Task: estimate the ML-r²SCAN result for CdAl2SiSb4 [P1, no. 1].
Answer: static dielectric constant ε0 13

Task: estimate the ML-r²SCAN result for KRbHf2O5 [P21/c].
Answer: static dielectric constant ε0 13

Q: What does ML-r2SCAN and r2SCAN+rVV10 give for Ba2CaTe3 [P-3m1]?
A: The static dielectric constant ε0 is 11.

Task: estimate the ML-r2SCAN, with HSE06's ε∞ result for Ge2RuO6 [P42/mnm, no. 136].
Answer: static dielectric constant ε0 15

Task: estimate the ML-r²SCAN result for Pm2O3 [Ia-3, no. 206].
Answer: static dielectric constant ε0 14

Q: What does ML-r2SCANh give for BaGa2As2O [P63mc, no. 186]?
A: The static dielectric constant ε0 is 13.

Task: estimate the ML-r²SCAN result for TaIn2Ge2O9 [P21/c, no. 14].
Answer: static dielectric constant ε0 18

Task: estimate the ML-r2SCAN+U and HSE06 result for ZnCuO2 [R-3m, no. 166].
Answer: static dielectric constant ε0 16

Q: What does ML-HSEsol give for Sr2VS4 [P21/m, no. 11]?
A: The static dielectric constant ε0 is 12.

Q: What does ML-r²SCAN give for K2YHfF9 [P1, no. 1]?
A: The static dielectric constant ε0 is 8.

Q: What does ML-r²SCAN give for Ba3La2Y4O12 [P-1]?
A: The static dielectric constant ε0 is 25.

Q: What does ML-r2SCAN+U and HSE06 give for CaVP2O7 [P-1, no. 2]?
A: The static dielectric constant ε0 is 8.

Q: What does ML-r2SCAN and HSE06 give for Lu2W(SO4)2(TeO3)2 [P-1, no. 2]?
A: The static dielectric constant ε0 is 9.

Task: estimate the ML-r2SCAN+U+rVV10 and HSE06 result for MnV3Cl8 [P63mc, no. 186].
Answer: static dielectric constant ε0 5.4

Q: What does ML-r²SCAN give for ordered MgSiAs1.5P0.5 [C2, no. 5]?
A: The static dielectric constant ε0 is 11.

Q: What does ML-r²SCAN give for Sr2GaTaO6 [I4/m, no. 87]?
A: The static dielectric constant ε0 is 26.

Task: estimate the ML-r²SCAN result for ZnPbO2 [C2/c, no. 15].
Answer: static dielectric constant ε0 17

Task: estimate the ML-r²SCAN result for SiO(SO3) [I-4].
Answer: static dielectric constant ε0 3.9

Q: What does ML-r²SCAN give for UO2(BrO3)2 [C2/m, no. 12]?
A: The static dielectric constant ε0 is 9.

Task: estimate the ML-PBEsol+U result for PbScPuO6 [P-31c, no. 163].
Answer: static dielectric constant ε0 30

Q: What does ML-r2SCAN+U+rVV10 and HSE06 give for RbMnI3 [Pnma, no. 62]?
A: The static dielectric constant ε0 is 8.

Task: estimate the ML-r2SCAN+U and HSE06 result for Cs3Na6Mn8O2F25 [P321, no. 150].
Answer: static dielectric constant ε0 8

Q: What does ML-PBEsol+U give for La5NdAl6O18 [P321, no. 150]?
A: The static dielectric constant ε0 is 27.

Task: estimate the ML-r²SCAN result for ordered Ba0.5Sr0.5Nb2O6 [I-42m, no. 121].
Answer: static dielectric constant ε0 111

Q: What does ML-r2SCAN+U and HSE06 give for CaMg2NiP4O14 [I4mm, no. 107]?
A: The static dielectric constant ε0 is 7.

Q: What does ML-r²SCAN give for Ca2Ti3O8 [Cmmm, no. 65]?
A: The static dielectric constant ε0 is 134.

Q: What does ML-r2SCAN and r2SCAN+rVV10 give for C15H22O2 [C2, no. 5]?
A: The static dielectric constant ε0 is 3.6.

Q: What does ML-r²SCAN give for BaMgPdO3 [C2/m]?
A: The static dielectric constant ε0 is 14.

Task: estimate the ML-r2SCANh result for InGa2As3 [P3m1, no. 156].
Answer: static dielectric constant ε0 14

Q: What does ML-r2SCAN and r2SCAN+rVV10 give for Al3ZnGaSe2S5 [P2, no. 3]?
A: The static dielectric constant ε0 is 8.

Q: What does ML-r2SCAN, with HSE06's ε∞ give for In4Te4H4Se5O15 [C2/m, no. 12]?
A: The static dielectric constant ε0 is 10.

Q: What does ML-r2SCAN and r2SCAN+rVV10 give for Ba2YGaS5 [P-1]?
A: The static dielectric constant ε0 is 12.